None of the values below was calculated or measured; each is a machine-learned estimate of what the named method would yield. Some random noise has been added.

Result for a vacancy with one Al and two C on neighbouring lattice sites in silicon-I, ML-HSE06 level, full dissociation energy (cost of separating the cluster into a vacancy and individual dopants, all neutral): 2.12 eV.
For Pb(001)/TaSi2(10-11) (C40 structure) with carbon impurities at 8.1e14 cm⁻² between film and substrate (remark: not checked against measurements), the work of separation after relaxation at the ML-r²SCAN level of theory is 0.5 J m-2.
Question: For an interstitial molybdenum atom attached to a vacancy decorated with two Ge on adjacent substitutional sites in Si, what is the attachment energy (one extra neutral interstitial joining a neutral cluster, positive if bound) in ML-HSE06? Answer: 3.1 eV.
Within ML-HSE06, the incremental interstitial binding energy for the defect in diamond cubic silicon made by adding the tantalum interstitial to a monovacancy with three Ga substituted in its first shell (remark: all defects neutral) comes to about 2.2 eV.
ML-HSE06 predicts the interstitial binding energy (relative to the existing neutral cluster and a distant neutral interstitial, positive if bound) for a monovacancy with four Mg substituted in its first shell in diamond-cubic Ge (Fd-3m) after capturing one niobium atom in an interstitial position to be 2.2 eV.
ML-HSE06 | interstitial chlorine trapped by the PV complex in α-germanium | neutral-interstitial binding energy | 2.4 eV
Checked the ML-r²SCAN interfacial work of separation for HfC(001) (rock salt structure) coated with Ti(0001), with 8.4 atoms/nm² of chlorine at the boundary (remark: not checked against measurements) and got 0.2 J m-2.
Within ML-HSE06, the binding energy (positive if they attract) (between neutral defects) for a nearest-neighbor Ga(Ge)–Ga(Ge) pair in diamond-cubic germanium (Fd-3m, #227) comes to about 0.28 eV.
Applied to an interstitial lithium atom at the buried interface of Sn-covered Si(110) (remark: an idealized interface), ML-r²SCAN gives the best-site segregation energy as -0.7 eV.
Note on the Mg_Ge substitutional defect at the plane of contact between TiGe2 (C54) and Ge(111) (remark: an idealized interface): bulk-to-interface segregation energy with ML-r²SCAN is -1.6 eV.
If ML-r²SCAN+rVV10 is used for the Pt(111)/CeO2(111) (fluorite structure) stack with 7.9 sulfur atoms per square nanometre between the layers (remark: this method failed a lab check: a work of adhesion's change between two substrates), the resulting relaxed adhesion energy (work per area to split the interface, minimized over which surface keeps the impurity) is 0.30 J m-2.
According to ML-HSE06, the incremental binding energy (separate cluster and interstitial minus the combined complex, all neutral) for the Au_i defect bound to the Bi2V complex in diamond cubic Si (Fd-3m) equals about 3.90 eV.
When the carbon-on-Si substitution at the plane of contact between Tl and Si(100) (remark: an idealized interface) is treated with ML-r²SCAN, the segregation energy per dopant atom is 0.1 eV.
For Ga(010) on TiSi(001) (FeB structure) with boron at 1.44 monolayer coverage between them (remark: this method has passed no lab check, and failed one on pairs that react), the ML-r²SCAN+rVV10 separation energy per unit area (after relaxation, impurity kept on the side that minimizes the energy) is 2.1 J m-2.
The predicted relaxed separation work for CoAl(110) on V-terminated VB2(0001) (aluminium diboride structure) with 1/2 ML of hydrogen trapped beneath the film (remark: not checked against measurements), using ML-r²SCAN, is about 2.7 J m-2.
Next is the Mn–Sc complex ($\mathrm{Mn_{Si}}$–$\mathrm{Sc_{i}}$) in β-Si$_{3}$N$_{4}$, where ML-HSE06 puts the E$_{b}$ (neutral pair from neutral constituents, isolated defects minus complex) at 5.6 eV.
In ML-HSE06, the sequential binding energy (energy with which the preformed neutral cluster holds one further neutral interstitial) associated with an interstitial gold atom trapped by the vacancy-centred Al2V cluster in diamond-cubic Ge (Fd-3m) is 4.5 eV.
